Estimated by a model fitted to DFT

formula & symmetry & system & theory & remark & result \\
\hline
4H-SiC & P63mc & 1NN complex of a single Ti atom replacing Si with substitutional Au on the C site & estimated HSE06 & - & association energy for Au_C(0) + Ti_Si(0) → Au_C–Ti_Si(0) 1.1 eV \\
Si-I & - & Sb on Si's site next to interstitial Cr & ML-estimated HSE06 & - & charge-conserving binding energy for Sb_Si(+1) + Cr_i(0) → Sb_Si–Cr_i(+1) 0.08 eV \\
HfZrO4 & Pc & Al on Zr's site next to Fe on Hf's site, an ordered alloy & estimated HSE06 & - & complex binding energy for total charge +2 0.39 eV \\
wurtzite GaN & - & C at a site normally held by N in the first coordination shell of one Ca atom in place of a host Ga atom & surrogate HSE06 & - & binding energy for E_F pinned at the conduction band's bottom -1.16 eV \\
monoclinic HfO2 & P21/c & tantalum replacing a hafnium atom next to a K_i interstitial & ML-predicted HSE06 & - & binding energy (positive if they attract) (Ta_Hf(+1) + K_i(+1) → Ta_Hf–K_i(+2)) -0.09 eV \\
α-quartz SiO2 & - & Ca_Si-Mg_Si complex & estimated HSE06 & - & neutral complex dissociation energy 3.9 eV \\
wurtzite AlN & - & Cd interstitial in charge state +2 & surrogate r2SCAN & - & diffusion barrier 0.95 eV \\
alpha-Al2O3 & - & Sn_Al-V_Al pair & ML-predicted HSE06 & - & association energy for Sn_Al(+1) + v_Al(-2) → Sn_Al–v_Al(-1) 1.45 eV \\
β-Ga2O3 & C2/m & Se_O substitution next to interstitial Cr & ML-estimated HSE06 & - & energy gain upon Se_O(0) + Cr_i(0) → Se_O–Cr_i(0) 0.23 eV \\
diamond & - & nearest-neighbour pair of the Fe_i defect and one Cd atom in place of a host C atom & ML-HSE06 & - & defect-pair binding energy for Cd_C(0) + Fe_i(+1) → Cd_C–Fe_i(+1) 3.48 eV \\
bixbyite In2O3 & Ia-3 & one Mn atom in an interstitial position as a nearest neighbour of interstitial H & estimated HSE06 & shallow levels aren't counted & E(+3/+2) − E_VBM 1.52 eV \\
wurtzite ZnO & - & carbon at a zinc site paired with calcium at a zinc site & surrogate HSE06 & shallow levels aren't counted & ε(+2/0) referenced to the valence band edge 2.24 eV \\